Estimates, from a fitted model

For each compound: ML-estimated bandgap [eV]; ML-estimated Young's modulus [GPa]; ML-estimated high-frequency dielectric constant
MgBa<sub>2</sub>I<sub>2</sub>O<sub>8</sub> is 4.1, 67, 3.4
Cr<sub>0.12</sub>Ga<sub>1.88</sub>O<sub>3</sub> is 4.3, 214, 3.6
WLiS<sub>2</sub> is 1.3, 137, 11
Zn0.2Ca0.8Se is 3.0, 72, 5.5
Sr<sub>2</sub>As is 0.40, 59, 10
HfBr<sub>4</sub> is 4.0, 17.1, 3.7
BiSe<sub>6</sub>IF<sub>6</sub> is 1.9, 25.0, 4.9
Cr<sub>0.06</sub>Fe<sub>1.94</sub>O<sub>3</sub> is 2.1, 214, 6.6
Ti<sub>0.98</sub>Si<sub>0.02</sub>O<sub>2</sub> is 3.2, 252, 6.1
CoMnC<sub>4</sub>O<sub>4</sub> is 3.4, 40.6, 3.1
Hf<sub>0.47</sub>Ti<sub>0.53</sub>O<sub>2</sub> is 3.5, 232, 5.1
CaMg<sub>1.71</sub>Zn<sub>0.29</sub>N<sub>2</sub> is 2.9, 169, 4.9
Na<sub>2</sub>CaGe<sub>0.95</sub>Ti<sub>0.05</sub>O<sub>4</sub> is 4.7, 76, 2.8
AgZn2AlS4 is 3.2, 75, 5.1
B11.7C1.3N2 is 2.7, 485, 6.2
Eu<sub>3</sub>Ag<sub>2</sub>Sn<sub>0.3</sub>Ge<sub>1.7</sub>Se<sub>8</sub> is 1.9, 46.4, 7.6